Estimates, from a fitted model

# ML-estimated fundamental gap [eV]; ML-estimated enthalpy of formation from the elements [eV atom⁻¹]; ML-estimated thermal conductivity [W/mK]; ML-estimated shear modulus [GPa]; ML-estimated Young's modulus [GPa]
Ba3S4 = 2.55 -2.1 1.02 19.3 50
Mg2ZnTe3 = 2.96 -0.9 3.62 14.9 39.9
Cu0.96Mn0.04I2 = 1.47 -0.25 1.39 8.7 22.5
BaCu2TeO4 = 2.53 -1.5 1.30 21.2 56
Ce2MoSeO7 = 2.48 -2.7 1.79 35.6 94
BiCo2LaO6 = 0.92 -1.9 2.97 69 173
H0.99Cl0.01 = 13.58 0.04 3.27 0.99 2.41
Lu8Ge4SeS6O16 = 3.26 -2.7 2.27 51 130
BaSeCl = 2.33 -2.2 0.99 15.1 38.7
GdYbCuS3 = 1.67 -1.8 1.25 35.0 89
CoBr3 = 1.76 -0.59 1.28 8.9 23.3
KZn2AlO4 = 4.41 -2.4 4.31 39.7 105
H3SbY = 1.49 -0.48 3.88 25.8 63
Zr0.75Hf0.25S2 = 1.69 -1.8 4.96 25.4 62
AgCd2InS4 = 1.87 -0.64 2.00 16.4 44.8
Bi0.8Eu0.2FeO3 = 2.01 -1.7 2.66 50 131
O3Rh1.98Ti0.02 = 1.58 -0.9 17.1 94 242
GdSbPb2O6 = 2.81 -2.0 1.57 56 139
Cd2Nd2Mn4S11 = 1.32 -1.3 1.43 30.5 75
Se3PbO7 = 3.97 -1.0 1.04 17.2 43.8
Mg0.6Ni0.4B4O7 (Cmcm, no. 63) = 4.82 -2.6 8.2 104 262
K1.6Ag2.4V2O7 = 2.44 -1.8 0.97 17.1 45.5
K4Re6S11 = 1.10 -0.8 2.22 16.8 42.8
Na2Al2GeSe6 (Cc, no. 9) = 2.75 -1.0 0.95 11.3 29.4
NdO2 = 4.39 -3.2 4.62 64 165
GdNb2BO8 = 4.47 -3.1 2.92 61 158
KTa3(SO6)2 = 4.01 -2.4 2.58 37.4 94
Al1.94Ga0.06Se3 (Cc, no. 9) = 3.08 -1.2 1.58 21.6 56
Al0.88Ga0.12N = 5.58 -1.5 25.3 124 305
CuGeSbS = 0.94 -0.20 3.54 28.7 76
Ti0.939P0.0445As0.0445O1.972 = 3.17 -3.2 3.84 71 192
LiZr0.18W1.82O6 = 3.62 -2.3 3.10 48.8 121